## Hf₃Mn₂In₃ (No. 189)
ML-r2SCAN results
localized surface plasmon resonance quality factor −ε1/ε2 at 633 nm: 0.07

## Y₃Mg₃Mn₃Cu₃Pd₄ (No. 189)
ML-r2SCAN results
localized surface plasmon resonance quality factor −ε1/ε2 at 633 nm: 0.53

## BaSc₂ (No. 227)
ML-r2SCAN results
localized surface plasmon resonance quality factor −ε1/ε2 at 633 nm: 0.40

## Zr₈Cu₃Be (No. 123)
ML-r2SCAN results
localized surface plasmon resonance quality factor −ε1/ε2 at 633 nm: 0.08

## BaSrMg₆In₆Au₈ (No. 187)
ML-r2SCAN results
localized surface plasmon resonance quality factor −ε1/ε2 at 633 nm: 0.84

## Mg₂Al₃Zn₄Fe₅Rh₄ (No. 156)
ML-r2SCAN results
localized surface plasmon resonance quality factor −ε1/ε2 at 633 nm: 0.18

## Ca8Zr7CuRh4 (I4cm)
ML-r2SCAN results
localized surface plasmon resonance quality factor −ε1/ε2 at 633 nm: 0.21

## Mn₁₂NbVGa₄ (No. 189)
ML-r2SCAN results
localized surface plasmon resonance quality factor −ε1/ε2 at 633 nm: 0.03

## Mg₂Sb₅Ga₄ (No. 71)
ML-r2SCAN results
localized surface plasmon resonance quality factor −ε1/ε2 at 633 nm: 0.03

## Ni₂CuGa₂ (No. 12)
ML-r2SCAN results
localized surface plasmon resonance quality factor −ε1/ε2 at 633 nm: 0.30

## Rh9Ga2Se (P4/mmm)
ML-r2SCAN results
localized surface plasmon resonance quality factor −ε1/ε2 at 633 nm: 0.34

## Ca₅YMg₂Pd₁₃Au (No. 6)
ML-r2SCAN results
localized surface plasmon resonance quality factor −ε1/ε2 at 633 nm: 0.28